Surrogate-model predictions

According to surrogate r²SCAN+rVV10, cubic PbSe (110) with a cubic YIr2 (110) overlayer (remark: this method failed a lab check: work of separation) has a work of separation per unit area of 2.2 J/m^2.
At the surrogate r²SCAN+rVV10 level, the Nb2O5 (110)–In (101) interface (remark: this method failed a lab check: a work of adhesion's change between two substrates) shows an interface separation energy of 0.8 J/m^2.